# Values estimated by a neural network (not simulated directly)

| compound | functional | electron barrier height [eV] |
|---|---|---|
| Fe(110) on ZrO2-ended BaZrO3(001) (cubic perovskite structure) | ML-r²SCAN+rVV10 with HSE06 band edges | 1.34 |
| interface between Sb(0001) and BeAl2O4(100) | ML-r²SCAN+rVV10 with HSE06 band edges | 5.38 |
| Rh(111) on SrHfO3(001) (orthorhombic perovskite structure) | ML-r²SCAN+rVV10 with HSE06 band edges | 2.48 |
| interface between TiAl(101) and α-cristobalite-structured SiO2(101) | ML-r²SCAN+rVV10 with HSE06 band edges | 3.28 |
| interface between CuPd(110) and YF3(001) | ML-r²SCAN+rVV10 with HSE06 band edges | 4.82 |
| interface between Ir(001) and Sr-terminated SrSnO3(010) | ML-r²SCAN+rVV10 with HSE06 band edges | 0.65 |
| interface between Al3Sc(111) and polar orthorhombic hafnia-structured ZrO2(100) | ML-r²SCAN+rVV10 with HSE06 band edges | 1.16 |
| NiAl(110) on Ca-ended CaZrO3(010) (orthorhombic perovskite structure) | ML-r²SCAN+rVV10 with HSE06 band edges | 1.55 |
| interface between Cr(110) and Mg2SiO4(100) | ML-r²SCAN+rVV10 with HSE06 band edges | 2.74 |
| interface between Al(111) and LiGaO2(100) | ML-r²SCAN+rVV10 with HSE06 band edges | 1.03 |
| CoAl(110) on ThO2(111) (fluorite structure) | ML-r²SCAN+rVV10 with HSE06 band edges | 2.44 |
| interface between Tl(0001) and BaSO4(100) | ML-r²SCAN+rVV10 with HSE06 band edges | 2.78 |
| Pd(111) on TeO2(101) (paratellurite structure) | ML-r²SCAN+rVV10 with HSE06 band edges | 1.95 |
| Au(001) on MgCO3(10−14) (calcite structure) | ML-r²SCAN+rVV10 with HSE06 band edges | 3.32 |
| interface between Re(0001) and BeO(10−10) | ML-r²SCAN+rVV10 with HSE06 band edges | 5.35 |
| interface between W(110) and TeO2(101) | ML-r²SCAN+rVV10 with HSE06 band edges | 1.86 |
| interface between Pd(001) and Sr-terminated SrHfO3(010) | ML-r²SCAN+rVV10 with HSE06 band edges | 3.06 |
| Sb(0001) on LaInO3(010) (orthorhombic perovskite structure) | ML-r²SCAN+rVV10 with HSE06 band edges | 1.47 |
| interface between Nb(110) and Ti-terminated PbTiO3(100) | ML-r²SCAN+rVV10 with HSE06 band edges | 0.31 |
| interface between Ba(110) and ZnF2(100) | ML-r²SCAN+rVV10 with HSE06 band edges | 0.29 |
| interface between Ga(010) and LiAlO2(100) | ML-r²SCAN+rVV10 with HSE06 band edges | 2.87 |
| Co(0001) on CaF2(110) (fluorite structure) | ML-r²SCAN+rVV10 with HSE06 band edges | 4.28 |
| CuPd(110) on LaInO3(100) (orthorhombic perovskite structure) | ML-r²SCAN+rVV10 with HSE06 band edges | 1.91 |
| interface between Co(0001) and LiTaO3(11−20) | ML-r²SCAN+rVV10 with HSE06 band edges | 1.47 |
| interface between Co(0001) and MgCO3(10−14) | ML-r²SCAN+rVV10 with HSE06 band edges | 2.74 |
| interface between Au(001) and SrMoO4(001) | ML-r²SCAN+rVV10 with HSE06 band edges | 1.52 |
| interface between Be(0001) and ScN(001) | ML-r²SCAN+rVV10 with HSE06 band edges | 0.12 |
| interface between TiAl(101) and β-gallia-structured Ga2O3(010) | ML-r²SCAN+rVV10 with HSE06 band edges | 0.39 |
| interface between Co(0001) and CaWO4(001) | ML-r²SCAN+rVV10 with HSE06 band edges | 1.36 |
| interface between V(110) and ThO2(110) | ML-r²SCAN+rVV10 with HSE06 band edges | 1.63 |
| interface between Bi(0001) and CaO(110) | ML-r²SCAN+rVV10 with HSE06 band edges | 2.31 |
| interface between Pd(001) and BeO(11−20) | ML-r²SCAN+rVV10 with HSE06 band edges | 5.65 |